| Crystal | Symmetry | Case | Theory | Remark | Result |
|---|---|---|---|---|---|
| SnPd2Ga | No. 62 | neutral V_Sn, under tin-rich conditions | ML-DFT-r2SCAN | - | energy of formation 1.78 eV |
| Ta3As2Te5 | No. 217 | - | ML-r2SCAN, quasi-harmonic to first order | - | αV/3 at 300 K (r2SCAN) 8.6 ppm/°C |
| Cr4N5 | No. 12 | - | ML-DFT-r2SCAN | - | formation enthalpy -0.56 eV/atom |
| amorphous aluminum silicon oxynitride (Si/(Al+Si) = 0.21, N/(N+O) = 0.6) | - | - | ML-r2SCAN+rVV10 | a learned potential made the glass | formation energy per atom (E_form) -1.99 eV/atom |
| monoclinic ScNbO4(110)/orthorhombic AlGaN2(010) [wurtzite (10-10)] | - | - | ML-r2SCAN+rVV10 with HSE06 band edges | - | valence-band edge of ScNbO4 above that of AlGaN2 -1.61 eV |
| (111) SeAuBi surface | No. 216 | - | an ML model of the study of adsorption in HSE06 (starting from r2SCAN+rVV10's structures) | - | CO adsorption energy (HSE06) -0.28 eV |
| amorphous SiLaOx (Si:La = 96:4) | - | - | ML-r2SCAN with HSE06's shift | a learned potential made the glass; this method failed a lab check | predicted optical band gap (Tauc) 7.11 eV |
| a-As0.06Sb0.35Se0.59 | - | - | an ML model of a learned potential | - | density ρ 5.07 g/cc |
| Sr4Zr2TiO8Se2 | Pc | - | ML-DFT-r2SCAN | - | static εr 29.7 |
| (NO)(AsF6) | No. 1 | - | ML-r2SCAN+rVV10 | - | formation enthalpy -1.80 eV/atom |
| Cs3Cr2Cl7 | No. 139 | - | ML-r2SCAN+U+rVV10 | - | formation enthalpy -1.88 eV/atom |
| Mg4VO9 | No. 2 | - | ML-r2SCAN+U | without LO-TO splitting | highest-frequency Γ mode without LO–TO splitting 1130 cm⁻¹ |